Calculated results with some random noise added

formula & space group & system & method & remark & stabilization energy of the pair in Mg_Hf(-2) + Mg_Hf(-2) → Mg_Hf–Mg_Hf(-4) [eV] \\
\hline
HfZrO4 & Pc & Mg-on-Hf substitution adjacent to a single Mg atom replacing Hf, an ordered alloy & approximate HSE06 & Mg_Hf–Mg_Hf(-4) can rearrange into a lower defect; Mg_Hf–Mg_Hf(-4) may not be converged & -0.7 \\